Machine-learning estimates for materials that may not exist:

We ran ML-r2SCAN+U on RbUI6 (C2) and found that its distance to the next conduction band of its spin is 0.01 eV.

When Nb2NiRhO5 (Cc, #9) is calculated with ML-r2SCAN+U, the distance to the next conduction band of its spin is 0.09 eV.

We ran ML-DFT-r2SCAN on Ce5Te2S3Cl2F3 (Cmcm) and found that its distance to the next conduction band of its spin is 0.02 eV.

When KV3O8 (Pnma) is calculated with ML-r2SCAN+U, the distance to the next conduction band of its spin is 0.01 eV.

When Co2TaAsO6 (P-3, #147) is calculated with ML-r2SCAN+U, the distance to the next conduction band of its spin is 0.07 eV.

When CuMg14NiO16 (Pmmm, #47) is calculated with ML-DFT-r2SCAN, the distance to the next conduction band of its spin is 2.87 eV.

When K2NiGeCl6 (P31m) is calculated with ML-r2SCAN+U+rVV10, the distance to the next conduction band of its spin is 0.14 eV.

When K4RbTaTlCrO8 (P3, #143) is calculated with ML-r2SCAN+U, the distance to the next conduction band of its spin is 0.81 eV.

When Y2Mn2O5 (Pnma, #62) is calculated with ML-DFT-r2SCAN, the distance to the next conduction band of its spin is 0.71 eV.

We ran ML-r2SCAN+rVV10 on RbLiFe2Ag2Br12 (P-3, #147) and found that its distance to the next conduction band of its spin is 0.10 eV.

We ran ML-DFT-r2SCAN on Mn2HfS4 (P4_122, #91) and found that its distance to the next conduction band of its spin is 0.36 eV.

When Sr2La3UZnPtO12 (R-3) is calculated with ML-r2SCAN+U, the distance to the next conduction band of its spin is 0.03 eV.

We ran ML-DFT-r2SCAN on Sr3Cu3(AsO4)4 (P2_1/c, #14) and found that its distance to the next conduction band of its spin is 0.00 eV.

When Mg2FeAl3O8 (Imm2) is calculated with ML-r2SCAN+U, the distance to the next conduction band of its spin is 0.03 eV.

We ran ML-r2SCAN+U on CrSnMoO6 (C2/c, #15) and found that its distance to the next conduction band of its spin is 0.08 eV.

We ran ML-r2SCAN+rVV10 on Zn4MnS5 (P3m1, #156) and found that its distance to the next conduction band of its spin is 0.02 eV.

We ran ML-r2SCAN+rVV10 on Rb2RuBr5F (I4mm, #107) and found that its distance to the next conduction band of its spin is 0.00 eV.

When Sr4ReAg2PdCl8F8 (P2_1/c, #14) is calculated with ML-DFT-r2SCAN, the distance to the next conduction band of its spin is 0.01 eV.

We ran ML-DFT-r2SCAN on Cs2KMn(SiS)6 (P2_1/c, #14) and found that its distance to the next conduction band of its spin is 0.00 eV.

We ran ML-r2SCAN+U on Fe2HfBr8 (I-42m, #121) and found that its distance to the next conduction band of its spin is 0.02 eV.

We ran ML-r2SCAN+U+rVV10 on Fe3Sb2O4Cl4 (Cmce, #64) and found that its distance to the next conduction band of its spin is 0.02 eV.

We ran ML-r2SCAN+U on potassium vanadyl phosphate (P2_12_12_1, #19) and found that its distance to the next conduction band of its spin is 0.00 eV.

We ran ML-r2SCAN+U on CsU(PO4)2 (C2/m, #12) and found that its distance to the next conduction band of its spin is 0.05 eV.

We ran ML-r2SCAN+U on CaMg7Ni2O10 (C2/m, #12) and found that its distance to the next conduction band of its spin is 0.04 eV.

We ran ML-DFT-r2SCAN on PtPaCrO6 (P312, #149) and found that its distance to the next conduction band of its spin is 0.05 eV.

We ran ML-DFT-r2SCAN on NaGdAs4O12 (C2) and found that its distance to the next conduction band of its spin is 0.95 eV.

We ran ML-r2SCAN+U+rVV10 on PbMn2O6 (C2/m) and found that its distance to the next conduction band of its spin is 0.73 eV.

We ran ML-r2SCAN+rVV10 on Ba4Gd2Zn3S10 (Cmc2_1, #36) and found that its distance to the next conduction band of its spin is 0.18 eV.

When Cs3TlFeMo3F22 (Pm) is calculated with ML-r2SCAN+U, the distance to the next conduction band of its spin is 0.01 eV.

When LaIrF7 (P2_1/c, #14) is calculated with ML-DFT-r2SCAN, the distance to the next conduction band of its spin is 0.00 eV.

We ran ML-r2SCAN+rVV10 on K2ReBr4F2 (I4/mmm) and found that its distance to the next conduction band of its spin is 0.08 eV.

When CaPuO3 (Pnma, #62) is calculated with ML-DFT-r2SCAN, the distance to the next conduction band of its spin is 0.02 eV.